KAlN2 (space group Cmcm) by ML-r²SCAN shifted to the HSE06 gap => refractive index at long wavelengths 1.93
Y<sub>2</sub>HfSi<sub>3</sub>S<sub>11</sub> (space group Pmc2<sub>1</sub>) by ML-r²SCAN shifted to the HSE06 gap => refractive index at long wavelengths 2.36
C28H36As2O4Se2 (space group P-1) by ML-r²SCAN+rVV10 shifted to the HSE06 gap => refractive index at long wavelengths 1.84
CuMn<sub>2</sub>(PO<sub>4</sub>)<sub>2</sub> (space group P2<sub>1</sub>/c) by ML-r²SCAN+U shifted to the HSE06 gap => refractive index at long wavelengths 1.77
Cs<sub>2</sub>Na<sub>4</sub>Po<sub>3</sub>H<sub>6</sub> (space group P-6m2) by ML-r²SCAN shifted to the HSE06 gap+SOC => refractive index at long wavelengths 2.11
potassium tetrachlorostannate(II) (K<sub>2</sub>SnCl<sub>4</sub>) (space group I4/mmm) by ML-r²SCAN shifted to the HSE06 gap+SOC => refractive index at long wavelengths 1.90
RhSbS<sub>4</sub> (space group Pnc2) by ML-r²SCAN shifted to the HSE06 gap => refractive index at long wavelengths 3.27
Mg<sub>2</sub>MnSe<sub>3</sub> (space group Pnma) by ML-r²SCAN+rVV10 shifted to the HSE06 gap => refractive index at long wavelengths 2.24
Cs<sub>2</sub>SnS<sub>3</sub> (space group C2/m) by ML-r²SCAN+rVV10 shifted to the HSE06 gap => refractive index at long wavelengths 1.97
Y(OH)<sub>2</sub>Cl (space group P2<sub>1</sub>/c) by ML-r²SCAN shifted to the HSE06 gap => refractive index at long wavelengths 1.79
CoGaO<sub>3</sub> (space group Pna2<sub>1</sub>) by ML-r²SCAN+U shifted to the HSE06 gap => refractive index at long wavelengths 2.26
RbCd<sub>4</sub>V<sub>3</sub>O<sub>12</sub> (space group Cc) by ML-r²SCAN shifted to the HSE06 gap => refractive index at long wavelengths 2.00
CuFe2Hf3(PO4)6 (space group P1) by ML-r²SCAN+U shifted to the HSE06 gap => refractive index at long wavelengths 1.67
K<sub>3</sub>Ca<sub>2</sub>PaS<sub>6</sub> (space group R3m) by ML-r²SCAN+rVV10 shifted to the HSE06 gap => refractive index at long wavelengths 2.06
Rb7Ac3Th2NpS14 (space group P-1) by ML-r²SCAN+rVV10 shifted to the HSE06 gap => refractive index at long wavelengths 2.03
LiZn<sub>8</sub>Sb<sub>2</sub>Te<sub>4</sub>I<sub>3</sub> (space group R3m) by ML-r²SCAN shifted to the HSE06 gap => refractive index at long wavelengths 2.63
Ge16H15N3O2Po (space group P-1) by ML-r²SCAN+rVV10 shifted to the HSE06 gap => refractive index at long wavelengths 2.57
YWN<sub>3</sub> (space group Pmc2<sub>1</sub>) by ML-r²SCAN shifted to the HSE06 gap => refractive index at long wavelengths 2.80
Tl2CaCeS4 (space group P2/m) by ML-r²SCAN+rVV10 shifted to the HSE06 gap => refractive index at long wavelengths 2.64
Sn<sub>2</sub>Nb<sub>2</sub>O<sub>7</sub> (space group C2/m) by ML-r²SCAN shifted to the HSE06 gap => refractive index at long wavelengths 2.35
CsTaMoO<sub>6</sub> (space group Imma) by ML-r²SCAN shifted to the HSE06 gap => refractive index at long wavelengths 2.24
Sn<sub>2</sub>O<sub>2</sub> (space group P6<sub>3</sub>/mmc) by ML-r²SCAN shifted to the HSE06 gap => refractive index at long wavelengths 2.64
ZrPuO4(OH)2 (space group P-1) by ML-r²SCAN shifted to the HSE06 gap => refractive index at long wavelengths 2.07
Ga<sub>2</sub>OI<sub>3</sub> (space group C2/m) by ML-r²SCAN+rVV10 shifted to the HSE06 gap => refractive index at long wavelengths 2.22
NaAg2PS4 (space group I-42m) by ML-r²SCAN shifted to the HSE06 gap => refractive index at long wavelengths 2.30
Ca5Co4Sb2O5 (space group P21) by ML-r²SCAN+U shifted to the HSE06 gap => refractive index at long wavelengths 2.98
ZnSb<sub>2</sub>F<sub>8</sub> (space group C2/c) by ML-r²SCAN+rVV10 shifted to the HSE06 gap => refractive index at long wavelengths 1.64
Tl<sub>3</sub>MgCd<sub>2</sub>F<sub>9</sub> (space group P-3m1) by ML-r²SCAN shifted to the HSE06 gap => refractive index at long wavelengths 1.76
CaAs2 (space group P21/c) by ML-r²SCAN+rVV10 shifted to the HSE06 gap => refractive index at long wavelengths 3.39
CsLiCdBr<sub>4</sub> (space group Imma) by ML-r²SCAN+rVV10 shifted to the HSE06 gap => refractive index at long wavelengths 1.79
Fr<sub>2</sub>Pr<sub>21</sub>Te<sub>14</sub>N<sub>7</sub>O<sub>8</sub> (space group P-1) by ML-r²SCAN+rVV10 shifted to the HSE06 gap => refractive index at long wavelengths 2.57
SnBi<sub>2</sub>Se<sub>4</sub> (space group R-3m) by ML-r²SCAN+rVV10 shifted to the HSE06 gap => refractive index at long wavelengths 4.48